Y2Ti2N3 (C2/m), (11-2) surface / ML-DFT (r2SCAN) / vacuum work function: 2.82 eV
Ru₃Pt gate on hafnium oxide, with 2 O/nm² at the interface / ML-DFT (r2SCAN) (remark: a learned potential made the glass; this method failed a lab check) / effective gate work function φm,eff: 4.86 eV
Cs₃Sc₂Na₃S₆ (No. 13) / ML-DFT (r2SCAN) / E_form: -1.68 eV per atom
Gd2MgSiSn5O15 (Fmm2) / ML-hybrid DFT (HSE06) / ε∞: 4.10
HfCo (No. 67), (001) facet / ML-DFT (r2SCAN) / surface energy: 2.27 J m-2
ZnMnY₄O₈ (No. 72) / ML-r2SCAN+U (remark: without LO-TO splitting) / maximum zone-center phonon frequency (no LO-TO splitting): 636 cm-1
KGe3N3 (P21/c) / ML-PBE0 / E_form: -0.11 eV per atom
Mo₂B (No. 162) / ML-DFT (r2SCAN) / room-temperature resistivity: 36.3 μΩ-cm